Formula  Symmetry  System  Functional  Remark  Result
glassy Te₅₂Sb₂₅Si₂₃  -  -  ML-DFT (r2SCAN)  a learned potential made the glass  static relative permittivity 20.8
NiCuSr₆  No. 38  -  ML-r2SCAN+rVV10  -  predicted band gap 0.00 eV
Ta (110) contact to ML GaTe  -  -  ML-r2SCAN+rVV10 with HSE06 band edges  this method failed a lab check  Φ_Bn 0.71 eV
divanadium pentoxide  No. 43  -  ML-DFT (r2SCAN)  -  static ε_r 6.13
Ba2Fe2Ag  Fmm2  -  ML-DFT (r2SCAN)  -  plasma frequency 1.94 eV
RhTl₂Li₃O₆ (100)  No. 12  -  ML-DFT (r2SCAN)  -  adsorption energy E_ads of H at the r2SCAN level -0.99 eV
I4/mmm Ca2ZnN2(001) on R-3c Al2O3(01-12)  -  -  ML-r2SCAN+rVV10 with HSE06 band edges  -  valence band offset ΔE_v (positive if lower in Al₂O₃) 2.72 eV
glassy Si₀.₈₃Hf₀.₁₇O₁.₃₈N₀.₄₁  -  -  ML-DFT (r2SCAN)  a learned potential made the glass  static relative permittivity 6.49
interface between amorphous Dy₂Si₂O₇ and Si  -  -  ML-r2SCAN with hybrid band edges  a learned potential made the glass; this method failed a lab check; 4f levels left out  conduction band offset ΔE_c (positive if lower in Si) 2.15 eV
AlLuF₆ (11-20)  No. 148  from the bulk band edges  ML-DFT (r2SCAN)  -  IP 10.92 eV
glassy S₈₃As₁₁Sb₄Ge₂  -  -  ML-r2SCAN+D3  a learned potential made the glass  formation energy 0.00 eV/atom
Nd(NO₃)₃·6H₂O (010)  No. 2  -  ML-r2SCAN+rVV10  4f levels left out  IP 7.25 eV